# Properties predicted by machine learning for known or invented materials (not calculations)

[an ML model of a learned potential] melt-quenched amorphous Ge4Te96: density = 5.81 g/cm³
[ML-r2SCAN meta-GGA] FeNi3Al4 (space group P-6, hexagonal), paired Al-on-Fe and Fe-on-Al antisites, charge: 0: energy to exchange two nearby atoms = 0.52 eV
[ML-r2SCAN meta-GGA] CsIOF4 (space group Pnma, orthorhombic) (remark: without LO-TO splitting): highest zone-center phonon = 872 cm⁻¹
[ML-r2SCAN meta-GGA] CePd4O10 (space group I4/mmm), (103) surface: surface energy = 1.40 J/m²
[ML-r2SCAN meta-GGA] Pt2Sc2O7 (space group C2/c): hole mass = 2.47 m_e
[ML-r2SCAN with HSE06 band edges] chalcopyrite BeGeP2, P(i) (remark: further charges may be stable): transition level above valence band (0/-1) = 1.20 eV
[ML-r2SCAN+rVV10 with HSE06 band edges] Al (111) on a LaScO3 (100) substrate: electron barrier = 1.70 eV
[ML-r2SCAN, quasi-harmonic to first order] Ni19Te12 (space group C2): mean linear thermal expansion at 300 K by r2SCAN = 13.6 10⁻⁶/K
[ML-r2SCAN meta-GGA] Cu8Sn (space group C2/m, monoclinic): bulk modulus = 146 GPa
[ML-r2SCAN+rVV10 with HSE06 band edges] Fm-3m Al(111) on Pa-3 RuS2(100) (remark: this method failed a lab check): electron barrier = 0.18 eV
[ML-r2SCAN+rVV10 with HSE06 band edges] Lu2Si2O7 (010) [C2/m]/SiO2 (01-11) [P3221], fit 3: valence offset (film less substrate) = 1.01 eV
[ML-r2SCAN meta-GGA] melt-quenched amorphous Ge7Te89S4 (remark: a learned potential made the glass): static dielectric constant = 35.0
[ML-HSE06 hybrid DFT] KSr2Tl2F11 (space group I4/mmm, tetragonal): estimated band gap = 5.04 eV
[ML-r2SCAN meta-GGA] SrTaO2N (strontium tantalum oxynitride) (space group Pmc21, orthorhombic): electronic permittivity = 6.14
[ML-DD-RSH-CAM] AlIn2Ga4FeO12 (space group P-1, triclinic), Va(Ga) (remark: further charges may be stable): transition level above valence band (0/-1) = 2.62 eV
[ML-r2SCAN meta-GGA] MgSiGeSbOsSe5 (space group Cm, monoclinic) (remark: without LO-TO splitting): highest zone-center phonon = 405 cm⁻¹
[ML-r2SCAN meta-GGA] RhSc3O6 (space group P-1, triclinic): hole mass = 4.0 m_e
[ML-HSE06 hybrid DFT] BaGa2Sn2 (space group P4/nmm, tetragonal): estimated band gap = 0.00 eV
[ML-r2SCAN+rVV10] Pt (111) [Fm-3m] on Gd2Ti2O7 (100) [Fd-3m] (remark: this method failed a lab check): work of separation = 1.08 J/m²
[ML-r2SCAN meta-GGA] Dy3CuSnSe7 (space group P63): shear modulus = 24.9 GPa
[ML-HSE06 with spin–orbit coupling] In0.9375Al0.0625As0.875Sb0.125/In0.4375Ga0.5625As0.375Sb0.625 on GaAs(001) (remark: this method failed a lab check): electron barrier from the first layer into the second = 0.40 eV
[ML-r2SCAN+rVV10 with HSE06 band edges] V (110) on a SnO2 (110) substrate: electron barrier = -0.49 eV
[ML-HSEsol] NaLiMg3Zn3Be4Nd2Se14 (space group Pm, monoclinic) (remark: 4f levels left out): estimated band gap = 2.42 eV
[ML-r2SCAN+rVV10] Mg3Sc6Hf2Te16 (space group P-6), temperature: 300: mean lattice thermal conductivity with one isotope of each element at 300 K by the Boltzmann equation in r2SCAN = 1.60 W/(m K)
[ML-r2SCAN+rVV10] amorphous Ti40Hf34Al26 oxide (remark: a learned potential made the glass): density = 5.90 g/cm³
[ML-r2SCAN meta-GGA] Ni3Bi2S2 (space group I213, cubic): phonon-limited resistivity at 300 K = 38.1 μΩ cm
[ML-PBEsol+U] SmCrTeS6 (space group P-1, triclinic) (remark: without LO-TO splitting): highest zone-center phonon = 412 cm⁻¹
[ML-r2SCAN meta-GGA] CuAl3SnAs4Se (space group P1, triclinic): shear modulus = 37.4 GPa
[ML-r2SCAN+rVV10 with HSE06 band edges] Ag2SO4 (011) [Fddd] contacted by NiSi2 (110) [Fm-3m] (remark: this method failed a lab check): electron barrier = 1.10 eV
[ML-r2SCAN meta-GGA] BiGaO3 (space group R3c, rhombohedral), Va(Bi)^{0}, μ_Bi at the Bi-rich limit: formation energy = 6.26 eV
[ML-r2SCAN+rVV10] ThP (100) [Fm-3m] on Ti2AlC (0001) [P63/mmc] (remark: this method failed a lab check): work of separation = 2.73 J/m²
[ML-r2SCAN and r2SCAN+rVV10] TaAsF10 (space group P-1, triclinic): static dielectric constant = 4.65